{"compound": "Y₂CrNbO₇", "space_group": "#33", "method": "ML-r2SCAN+U", "effective mass of a hole (m*h) [m_e]": 8.6}
{"compound": "Nb₂PS", "space_group": "#47", "method": "ML-r2SCAN+rVV10", "formation energy per atom [eV/atom]": -1.05}